Crystal; Symmetry; System; Functional; Defect formation energy [eV]
Zn3AsSe4; I-42m; neutral As vacancy, As-rich; ML-r2SCAN meta-GGA; 0.19
strontium nitride fluoride; R-3m; neutral V_{Sr} center, strontium-rich environment; ML-r2SCAN meta-GGA; 4.04
VMgY2O6; R-3; neutral Vac_{Mg} center, magnesium-rich environment; ML-r2SCAN+U; 5.06
Ru7LiN; I213; neutral V_{N} center, nitrogen-rich environment; ML-r2SCAN meta-GGA; 1.68
FeK2P2O7; P-421m; neutral V_{K} center, potassium-rich environment; ML-r2SCAN+U; 3.92
BaB5C2N3; Cmcm; neutral V_{N} center, nitrogen-rich environment; ML-r2SCAN meta-GGA; 6.62
Ag2SrBa2; P4/mbm; neutral V_{Ag} center, silver-rich environment; ML-r2SCAN meta-GGA; 0.60
Ga5NiLa; P4/mmm; neutral V_{La} center, lanthanum-rich environment; ML-r2SCAN meta-GGA; 2.94